Output of a DFT surrogate for real and hypothetical materials (not calculations):

| compound | symmetry | method | mean interband ε2 from 800 to 2500 nm |
|---|---|---|---|
| tetragonal BiIn$_{15}$BaN$_3$ | P4/mmm, tetragonal | ML-r²SCAN | 63.2 |